Task: estimate the ML-r²SCAN result for CaNi (#2).
Answer: Debye velocity 2.73 km/s

Task: estimate the ML-r²SCAN result for Y5Ru4Zn (#123).
Answer: Debye velocity 2.74 km/s

Task: estimate the ML-r²SCAN result for Y2Hf3MgSn2 (#82).
Answer: Debye velocity 2.47 km/s

Q: What does ML-r²SCAN give for CaMgCuZn (#160)?
A: The Debye velocity is 2.71 km/s.

Q: What does ML-r²SCAN give for NiPd5 (#189)?
A: The Debye velocity is 2.41 km/s.

Q: What does ML-r²SCAN give for La2TiV2SiB2 (#62)?
A: The Debye velocity is 3.27 km/s.

Q: What does ML-r²SCAN+rVV10 give for Rb2Te5 (C2/m)?
A: The Debye velocity is 1.58 km/s.

Task: estimate the ML-r²SCAN result for Eu5S2O12 (#12).
Answer: Debye velocity 2.92 km/s

Task: estimate the ML-r²SCAN result for Zn6Ge2Mo2WN5 (#187).
Answer: Debye velocity 3.34 km/s

Q: What does ML-r²SCAN give for Pt3RuRh2Si3 (#38)?
A: The Debye velocity is 2.68 km/s.

Q: What does ML-r²SCAN give for Ag3VSe4 (P-43m)?
A: The Debye velocity is 1.37 km/s.

Task: estimate the ML-r²SCAN result for Li2SrGeO4 (Pc).
Answer: Debye velocity 3.60 km/s

Q: What does ML-r²SCAN give for Al7Pd17Pt37Au2 (P-6)?
A: The Debye velocity is 2.19 km/s.

Q: What does ML-r²SCAN give for BaGaB (#194)?
A: The Debye velocity is 2.93 km/s.

Task: estimate the ML-r²SCAN+U result for Ba6Ti6Os5O10 (#229).
Answer: Debye velocity 3.23 km/s

Task: estimate the ML-r²SCAN result for Mg4Pd5Cr (Cmmm).
Answer: Debye velocity 2.62 km/s